Cr(110)/A-type sesquioxide-structured La$_2$O$_3$(0001) by ML-r2SCAN+rVV10 with HSE06 band edges => Schottky barrier to the conduction band 1.09 eV
interface of PbHfO$_3$ with YGa$_x$Lu$_{1-x}$O$_3$ (x = 0.75) on BiGaO$_3$(001) by an ML model of a dielectric-dependent hybrid+SOC (remark: this method failed a lab check) => conduction-band edge of YGa$_{0.75}$Lu$_{0.25}$O$_3$ above that of PbHfO$_3$ 2.20 eV
Al$_2$O$_6$W in P4$_2$/mnm, no. 136, point defect Al$_{i}$, growth conditions giving the lowest defect formation energy by ML-r2SCAN with HSE06 band edges (remark: further charges may be stable) => defect formation energy at mid-gap -0.99 eV
C$_4$H$_{11}$NO$_6$P$_2$ in P$\bar{1}$, no. 2, (1 0 1) surface plane by an ML model of the study of adsorption in HSE06 (starting from r2SCAN's structures) => HSE06 ΔE$_{ads}$(H) 1.29 eV
Pm-3m LaPd3(111) on I4/mmm Bi2O2Se(112) by ML-r2SCAN+rVV10 with HSE06 band edges (remark: this method failed a lab check) => Schottky barrier to the conduction band -0.52 eV
Al$_2$Ni$_2$O$_7$ in C2/c, no. 15, point defect Al$_{Ni}$ by ML-DD-RSH-CAM (remark: further charges may be stable) => (0/+) thermodynamic transition level above the valence band edge 1.13 eV
InMo$_2$O$_6$ in Cmmm, no. 65, (1 0 1) surface plane by ML-r2SCAN => surface energy γ 0.98 J/m²
Cu$_2$Dy$_2$GdPd$_{24}$Sn$_4$ in R$\bar{3}$m, no. 166 by ML-r2SCAN => formation enthalpy -0.53 eV per atom
TcRh16Se3O32 in I4/mmm by ML-r2SCAN => formation enthalpy -0.91 eV per atom
As$_{59}$Te$_{41}$ glass by ML-r2SCAN+D3 (remark: a learned potential made the glass) => energy of formation per atom 0.12 eV per atom
IrSiSr in Cmce, no. 64 by ML-r2SCAN => ρ(300 K) 45.3 micro-ohm cm
C$_{76}$Ag$_{18}$H$_6$ glass (ρ = 2.288 g/cm³) by ML-r2SCAN+rVV10 (remark: a learned potential made the glass) => tensile modulus 194 GPa
CrSb in P4/nmm, no. 129 by ML-r2SCAN => plasma frequency 3.77 eV
CoGe$_2$Mg$_2$Ni in Ibam, no. 72 by ML-r2SCAN => ρ(300 K) 27.3 micro-ohm cm
TiPt5Ge in P4/mmm, (110) surface by ML-r2SCAN => work function 5.00 eV
IrNiO$_6$Sr in P$\bar{3}$1c, no. 163, (10$\bar{1}$0) surface plane by ML-r2SCAN => surface energy γ 0.97 J/m²
BaCu$_2$GeS$_4$ in P3$_1$21, no. 152, point defect P$_{S}$ by ML-r2SCAN with HSE06 band edges (remark: further charges may be stable) => (-/0) thermodynamic transition level above the valence band edge 0.89 eV
monolayer SnO on Td-MoTe2 by ML-r2SCAN+rVV10 with HSE06 band edges (remark: this method failed a lab check) => Schottky barrier to the conduction band 2.51 eV
AuC$_5$GaOs$_3$Sc$_4$Y$_9$ in P$\bar{6}$m2, no. 187 by ML-r2SCAN => G-modulus 45.7 GPa
ScTiYZn in F$\bar{4}$3m, no. 216, Ti and Zn on each other's sites, charge: 0 by ML-r2SCAN => energy required to interchange two atoms on nearby lattice sites 0.50 eV
BrIZr in P31m, no. 157 by ML-HSE06 => predicted E$_g$ 0.99 eV
Ba$_2$S$_4$Sn in P2$_1$/c, no. 14 by ML-r2SCAN+rVV10 (remark: without LO-TO splitting) => ω$_{max}$(Γ) 386 1/cm
PdV$_3$Zr$_5$ in P6$_3$/mcm, no. 193, (11$\bar{2}$2) surface plane by ML-r2SCAN => work function 3.70 eV
42MgO-38TeO$_2$-20SrO glass (mol%) by an ML model of a learned potential => ρ 4.24 g cm⁻³